Machine-learning estimates, not calculations

Pmmn Cu3Ge(001) on P-6m2 NbN(10-11)
functional: surrogate r2SCAN+rVV10
work of separation W_sep: 3.01 J m-2

P6/mmm NbB2(11-20) on Fm-3m SrO(100)
functional: surrogate r2SCAN+rVV10
remark: this method failed a lab check: work of separation
work of separation W_sep: 1.18 J m-2

tetragonal Ti5Si4 (001)/half-Heusler YPtSb (110)
functional: surrogate r2SCAN+rVV10
remark: this method failed a lab check: work of separation
work of separation W_sep: 2.32 J m-2

Fm-3m ThSe(100) on Fm-3m Pt(100)
functional: surrogate r2SCAN+rVV10
work of separation W_sep: 3.97 J m-2

A15 Nb3Au (100)/cubic BeSe (100)
functional: surrogate r2SCAN+rVV10
remark: this method failed a lab check: work of separation
work of separation W_sep: 2.42 J m-2

orthorhombic PtSi (011)/AlB2-type YSi2 (10-10)
functional: surrogate r2SCAN+rVV10
work of separation W_sep: 1.86 J m-2

Pd (111) deposited on BaF2 (111) (fluorite type)
functional: surrogate r2SCAN+rVV10
remark: this method failed a lab check: a work of adhesion's change between two substrates
work of separation W_sep: 0.65 J m-2

K(110) on Ti2N(101) (anti-rutile structure)
functional: surrogate r2SCAN+rVV10
remark: this method has passed no lab check, and failed one on pairs that react
work of separation W_sep: 0.78 J m-2

P4/nmm HfSiS(001) on C2/m CoGe(001)
functional: surrogate r2SCAN+rVV10
work of separation W_sep: 1.65 J m-2

orthorhombic V3B4 (112)/1T'-MoTe2 (001)
functional: surrogate r2SCAN+rVV10
work of separation W_sep: 0.95 J m-2

orthorhombic Sb2S3 (100)/orthorhombic ZnGeN2 (010)
functional: surrogate r2SCAN+rVV10
work of separation W_sep: 0.62 J m-2

orthorhombic CrB (010)/AlB2-type YSi2 (11-20)
functional: surrogate r2SCAN+rVV10
work of separation W_sep: 3.38 J m-2